Estimated by a model fitted to DFT

cubic CdSe(110)/rhombohedral Al₂O₃(0001) junction by estimated r²SCAN+rVV10 => work of separation 0.78 J m⁻²
PtTe(0001)/Nb₅Ge₃(110) junction by estimated r²SCAN+rVV10 => work of separation 1.99 J m⁻²
Pt₂Ge₃(100)/CuTe(001) junction by estimated r²SCAN+rVV10 => work of separation 1 J m⁻²
Pm-3m LaCd(100) on Pm-3m ZrIr3(111) by estimated r²SCAN+rVV10 => work of separation 3.39 J m⁻²
Au(111) on B-ended MgB2(0001) (aluminium diboride structure) by estimated r²SCAN+rVV10 (remark: this method has passed no lab check, and failed one on pairs that react) => work of separation 2.88 J m⁻²
YB₂(112̄0)/ilmenite-type CaSnO₃(011̄2) junction by estimated r²SCAN+rVV10 (remark: this method failed a lab check: work of separation) => work of separation 2.03 J m⁻²
ZrRu(110)/InGaSb₂(112) [zincblende (110)] junction by estimated r²SCAN+rVV10 (remark: this method failed a lab check: work of separation) => work of separation 2.13 J m⁻²
CuAu(101)/CdTe(110) junction by estimated r²SCAN+rVV10 (remark: this method failed a lab check: work of separation) => work of separation 0.97 J m⁻²
TiAl₃(112)/ZnO(101̄0) junction by estimated r²SCAN+rVV10 (remark: this method failed a lab check: work of separation) => work of separation 1.91 J m⁻²
Na(100)/Cs₂HgO₂(001) junction by estimated r²SCAN+rVV10 (remark: this method failed a lab check: work of separation) => work of separation 0.55 J m⁻²
HfRu(100)/Pd(110) junction by estimated r²SCAN+rVV10 => work of separation 5.74 J m⁻²
Co₂FeAl(111)/Ni₃N(0001) junction by estimated r²SCAN+rVV10 => work of separation 4.13 J m⁻²